ML-r2SCAN with HSE06 band edges predicts that Nb_Hf in HfTe2 in P42/nmc (remark: further charges may be stable) has a transition level above valence band (0/-1) of 0.57 eV.
ML-r²SCAN gives Mg3Ru5P4 in Pm a predicted band gap of 0.00 eV.
ML-r2SCAN+U gives MgMnFeF6 in P42nm a mean electron mass of 0.56 electron masses.
ML-r2SCAN on a learned potential's paths gives Sc migration by the vacancy mechanism in Sc3Al5O12 in Ia-3d (charge: 3, path: the easiest) a migration barrier of 2.72 eV.
ML-r²SCAN gives Si20.3Zr14.7Nb2.6O34.3N28.1 glass (remark: a learned potential made the glass) a static dielectric constant of 14.7.
ML-r2SCAN+rVV10 gives Mg2Sn5Bi4 in P2/m an energy of formation of 0.05 eV per atom.
ML-r²SCAN predicts that Sc6MnAl2 in P-62m has a predicted band gap of 0.00 eV.
ML-r²SCAN gives the (01-12) surface plane of Sc2VMo3 in R-3m a work function of 3.57 eV.
ML-r²SCAN predicts that AlGaPbO4 in Cm (remark: without LO-TO splitting) has a top optical phonon of 851 cm⁻¹.
ML-r2SCAN with hybrid band edges gives the a-Nd0.9Ti0.1O0.94N0.4/4H-SiC interface (remark: a learned potential made the glass; this method failed a lab check; 4f levels left out) an electron barrier of -0.36 eV.
ML-HSE06 + spin-orbit coupling gives the junction between CdTe and Zn0.0625Cd0.9375Se0.125Te0.875, (110) orientation, at the in-plane lattice constant of CdTe (remark: this method failed a lab check) an electron barrier from the first layer into the second of -0.19 eV.
ML-r²SCAN predicts that a dilute Pt impurity in Ru in P63/mmc has a heat of solution from its element of 0.10 eV.
ML-r²SCAN gives a film of Cu3Be on a-HfSiO4, with 4.5 interfacial O atoms per nm² (remark: a learned potential made the glass; this method failed a lab check) an effective work function of 4.90 eV.
ML-r²SCAN predicts that Ho3SnTe2 in C2/m (remark: without LO-TO splitting) has a top optical phonon of 170 cm⁻¹.
ML-r2SCAN+rVV10 gives FeCoTe4 (2L) (remark: this method failed a lab check) a work of separation of 0.566 J/m².
ML-r2SCAN with HSE06 band edges gives Zr5Si3 on AlGaN2(10-10) (remark: this method failed a lab check) an electron barrier of 1.56 eV.